Estimates for ideal, clean interfaces

Crystal  Method  Remark  Separation work [J m⁻²]
CuAl$_2$(110) on a monoclinic MoO$_2$(10$\bar{1}$) substrate  estimated r2SCAN+rVV10  -  2.59
Fm-3m Pd(111) on P42/mnm RuO2(101)  estimated r2SCAN+rVV10  -  2.09
Ag(110) on a K$_2$PdCl$_4$(100) substrate  estimated r2SCAN+rVV10  this method failed a lab check: work of separation  0.48
Mg(0001) on a Nb$_3$Au(110) substrate  estimated r2SCAN+rVV10  -  2.68
CuAlS$_2$(101) on a BaSiF$_6$(11$\bar{2}$0) substrate  estimated r2SCAN+rVV10  -  0.37
P63/mmc Hf(0001) on Pm-3m Cu3Au(100)  estimated r2SCAN+rVV10  -  4.19
Cs$_2$S$_3$(010) on a GeSe(001) substrate  estimated r2SCAN+rVV10  -  0.33
Fm-3m NdS(100) on P6/mmm LaGa2(10-11)  estimated r2SCAN+rVV10  -  1.19